Surrogate-model predictions

α-quartz SiO2 [P3221], interstitial Li next to interstitial Si; estimated hybrid DFT (HSE06) (remark: shallow levels aren't counted); acceptor level (0/-) above Ev: 7.11 eV
ZnO (zinc oxide), nearest-neighbor Ge_Zn–Te_O pair; ML-predicted hybrid DFT (HSE06) (remark: shallow levels aren't counted); donor level (+/0) above Ev: 2.38 eV